ML estimates for materials that may not exist (not calculations).

When Ca2RhCu in P4/mmm is calculated with ML-DFT (r2SCAN), the plasma frequency is 4.1 eV. We ran ML-r²SCAN+rVV10 on monolayer Sb2Te3 on NbC(100) and found that its unrelaxed work of separation is 0.7 J/m². We ran ML-DFT (r2SCAN) on the Mg-Hf-Pd compound Mg₃HfPd₁₂ in P2₁/c, No. 14 and found that its estimated band gap is 0.0 eV. When a (0001) slab of lutetium copper zinc arsenide LuCuZnAs₂ in P3m1, No. 156 (from the bulk band edges) is calculated with ML-hybrid DFT (HSE06), the ionization energy is 4.4 eV. When amorphous 53.9CaO–33.7MgO–12.4La₂O₃ (mol%) is calculated with ML-DFT (r2SCAN) (remark: a learned potential made the glass), the static dielectric constant is 16. We ran ML-vdW-DF-cx on the lithium manganese antimonide LiMnSb in P4/nmm, No. 129 and found that its estimated band gap is 0.3 eV. We ran ML-r²SCAN+rVV10 on Cd(0001) on Si-ended V3Si(111) (A15 structure) (remark: this method failed a lab check) and found that its work of separation is 2.1 J/m². We ran ML-HSE06 with spin–orbit coupling on the MgS₁₋ₓSeₓ (x = 0.125)/Al₀.₅₆₂₅Ga₀.₄₃₇₅As₀.₃₁₂₅P₀.₆₈₇₅ heterojunction on a (001) AlAs substrate (remark: this method failed a lab check) and found that its electron barrier from the first layer into the second is -0.4 eV.